{"compound": "nitrogen in aluminum at 850 K", "method": "ML-r2SCAN meta-GGA", "free energy of segregation to grain boundaries [eV]": -0.32}
{"compound": "manganese in nickel at 800 K", "method": "ML-r2SCAN meta-GGA", "free energy of segregation to grain boundaries [eV]": -0.21}
{"compound": "zirconium in cobalt at 600 K", "method": "ML-r2SCAN meta-GGA", "free energy of segregation to grain boundaries [eV]": -0.99}
{"compound": "gold in ruthenium at 700 K", "method": "ML-r2SCAN meta-GGA", "free energy of segregation to grain boundaries [eV]": -0.69}
{"compound": "Zn in Ta at 700 K", "method": "ML-r2SCAN meta-GGA", "free energy of segregation to grain boundaries [eV]": -0.81}
{"compound": "lanthanum in silver at 650 K", "method": "ML-r2SCAN meta-GGA", "free energy of segregation to grain boundaries [eV]": -0.92}
{"compound": "gold in aluminum at 700 K", "method": "ML-r2SCAN meta-GGA", "free energy of segregation to grain boundaries [eV]": -0.44}
{"compound": "lanthanum in palladium at 550 K", "method": "ML-r2SCAN meta-GGA", "free energy of segregation to grain boundaries [eV]": -0.96}
{"compound": "hafnium in platinum at 750 K", "method": "ML-r2SCAN meta-GGA", "free energy of segregation to grain boundaries [eV]": -0.03}
{"compound": "magnesium in nickel at 900 K", "method": "ML-r2SCAN meta-GGA", "free energy of segregation to grain boundaries [eV]": -0.55}
{"compound": "Au in Cu at 550 K", "method": "ML-r2SCAN meta-GGA", "free energy of segregation to grain boundaries [eV]": -0.33}
{"compound": "Li in Ag at 400 K", "method": "ML-r2SCAN meta-GGA", "free energy of segregation to grain boundaries [eV]": -0.10}
{"compound": "In in Ni at 600 K", "method": "ML-r2SCAN meta-GGA", "free energy of segregation to grain boundaries [eV]": -0.74}
{"compound": "Ga in Au at 600 K", "method": "ML-r2SCAN meta-GGA", "free energy of segregation to grain boundaries [eV]": -0.29}
{"compound": "gallium in tungsten at 500 K", "method": "ML-r2SCAN meta-GGA", "free energy of segregation to grain boundaries [eV]": -1.01}
{"compound": "Sr in Co at 600 K", "method": "ML-r2SCAN meta-GGA", "free energy of segregation to grain boundaries [eV]": -2.00}